Every entry in this file is a machine-learned estimate of what the listed functional would return, not a calculated or measured result. Some random noise has been added.

In the case of Se occupying one Ge site at the buried interface of Y3Si5 (AlB2 type with ordered vacancies)-covered Ge(001) (remark: an idealized interface), the segregation energy per dopant atom from ML-r2SCAN is -3.9 eV.
Modelling Ga at a site normally held by Si and the Cr interstitial in adjacent positions in the Si3N4 (P63/m) lattice with ML-HSE06, one finds that the binding energy (energy released when two neutral defects form a neutral pair) is 4.9 eV.
At the ML-r2SCAN+rVV10 level, the work of separation for the Pd(001)-on-O-ended PtCoO2(0001) (delafossite structure) interface carrying 7.3e14 atoms/cm² of C (remark: this method has passed no lab check, and failed one on pairs that react) is about 1.6 J/m².
Estimated work of adhesion (energy per area to part the interface into relaxed surfaces, leaving the impurity where the energy is lower) for the In(101)-on-δ-MoN-type MoN(0001) interface carrying 0.62 ML of C (remark: this method has passed no lab check, and failed one on pairs that react) (ML-r2SCAN+rVV10): 1.4 J/m².
The entry for the Mg(0001)-on-rock salt-type TiC(001) interface carrying O at a coverage of 1.17 ML (remark: this method has passed no lab check, and failed one on pairs that react) records the ML-r2SCAN+rVV10 work of separation (relaxed, with the impurity staying on whichever surface gives the lower energy) as about 0.4 J/m².
